{"formula": "R-3m KLaO2(10-11) on P63/mmc MoS2(0001), fit 2", "xc": "ML-r2SCAN+rVV10", "remark": "this method failed a lab check", "separation work [J/m²]": 0.29}
{"formula": "I4/mmm NbPd3(001) on Fd-3m Si(100), fit 2", "xc": "ML-r2SCAN+rVV10", "remark": "this method failed a lab check", "separation work [J/m²]": 3.85}
{"formula": "P42/mnm IrO2(110) on Fm-3m SnF3(100)", "xc": "ML-r2SCAN+rVV10", "remark": "this method failed a lab check", "separation work [J/m²]": 1.20}
{"formula": "P63/mmc Ta2AlC(0001) on P42/mnm TiO2(101)", "xc": "ML-r2SCAN+rVV10", "remark": "this method failed a lab check", "separation work [J/m²]": 3.19}
{"formula": "trigonal SnS2 (0001) covered by hexagonal WB2 (10-12)", "xc": "ML-r2SCAN+rVV10", "remark": "this method failed a lab check", "separation work [J/m²]": 1.57}
{"formula": "hexagonal BeO (11-20) covered by rhombohedral RbHoS2 (0001)", "xc": "ML-r2SCAN+rVV10", "remark": "this method failed a lab check", "separation work [J/m²]": 0.12}
{"formula": "Fm-3m BaF2(111) on F-43m AlSb(111)B", "xc": "ML-r2SCAN+rVV10", "remark": "this method failed a lab check", "separation work [J/m²]": 0.72}
{"formula": "trigonal MgCl2 (0001) covered by hexagonal NiSb (10-11)", "xc": "ML-r2SCAN+rVV10", "remark": "this method failed a lab check", "separation work [J/m²]": 0.31}
{"formula": "CsCl-type VTc (111) covered by α-Al (111)", "xc": "ML-r2SCAN+rVV10", "remark": "this method failed a lab check", "separation work [J/m²]": 4.52}
{"formula": "C2221 BaNb2O6(010) on P-4m2 InGaSb2(100) [zincblende (110)]", "xc": "ML-r2SCAN+rVV10", "remark": "this method failed a lab check", "separation work [J/m²]": 0.43}
{"formula": "rhombohedral KPrO2 (0001) covered by C49 ZrSi2 (010)", "xc": "ML-r2SCAN+rVV10", "remark": "this method failed a lab check", "separation work [J/m²]": 0.37}
{"formula": "hexagonal BN (0001) covered by face-centered cubic Pt (110)", "xc": "ML-r2SCAN+rVV10", "remark": "this method failed a lab check", "separation work [J/m²]": 0.67}
{"formula": "hexagonal PtSn (10-10) covered by β-Mn-type Mo3Al2C (110)", "xc": "ML-r2SCAN+rVV10", "remark": "this method failed a lab check", "separation work [J/m²]": 2.67}
{"formula": "cubic GaAs (110) covered by tetragonal MnO2 (110), fit 2", "xc": "ML-r2SCAN+rVV10", "remark": "this method failed a lab check", "separation work [J/m²]": 1.46}
{"formula": "orthorhombic Bi2SiO5 (100) covered by cubic LiZn (111)", "xc": "ML-r2SCAN+rVV10", "remark": "this method failed a lab check", "separation work [J/m²]": 1.84}
{"formula": "cubic CuBr (100) covered by cubic Li2S (110)", "xc": "ML-r2SCAN+rVV10", "remark": "this method failed a lab check", "separation work [J/m²]": 0.67}